Machine-learning estimates.

Crystal	Symmetry	Functional	Electronic polarisability [Å³ per formula unit]
AuInSe₂	I-42m, #121	ML-HSE06 hybrid DFT	17
SrTl₂BiMoO₁₀	C2, #5	ML-HSE06 hybrid DFT	30
LiCuPO₄	Imma, #74	ML-r2SCAN and HSE06	7
AcGaP₂S₈	Immm, #71	ML-HSE06 hybrid DFT	41
KLiSeO4	P31c	ML-r2SCAN meta-GGA	8
PtAs₂O₆	P-31m, #162	ML-PBEsol+U	14
Ba₃P₄	Fdd2, #43	ML-r2SCAN and r2SCAN+rVV10	35
Ba3Ho2Cu2PtO10	C2/m	ML-r2SCAN and HSE06	32
Mn2Ti3O8	C2/m	ML-r2SCAN+U and HSE06	19
Cs₂K₃AgPdF₉	I4/mmm, #139	ML-PBEsol+U	28
MgNi₄O₅	Immm, #71	ML-HSE06 hybrid DFT	12
Ba₂Ca₃Pr₄CO₁₃	P2₁/m, #11	ML-r2SCAN meta-GGA	42